* HfTi$_{5}$C$_{6}$ [C2/m, no. 12]: ML-r²SCAN bare plasma frequency ω$_{pl}$ 3.79 eV
* La$_{2}$CoTlO$_{6}$ [R$\bar{3}$, no. 148], at 300 K: ML-r2SCAN+U monoisotopic lattice thermal conductivity 1.89 W m-1 K-1
* Sn$_{3}$CoBr$_{8}$ [P6$_{3}$mc, no. 186]: ML-HSE06+D3 formation energy per atom -0.73 eV atom⁻¹
* Li3AlGeO5 [Pna21]: ML-r2SCAN+rVV10 incompressibility 90 GPa
* Y$_{4}$TeSe$_{3}$ (20$\bar{2}$1) [P6$_{3}$/mmc, no. 194]: ML-r²SCAN vacuum work function 3.04 eV
* ScAlN$_{2}$ (010) (Pmc2$_{1}$) [wurtzite (10-10)]/KO (111) (Cmce): ML-r2SCAN+rVV10 with HSE06 band edges band offset VBM(film) − VBM(substrate) 0.69 eV
* Sr7EuNi4Ge12 [P-3]: ML-PBEsol formation energy per atom -0.59 eV atom⁻¹
* Re (0001) (P6$_{3}$/mmc) deposited on BN (0001) (P6$_{3}$/mmc): ML-r2SCAN+rVV10 with HSE06 band edges (remark: this method failed a lab check) φ$_{Bn}$ 2.34 eV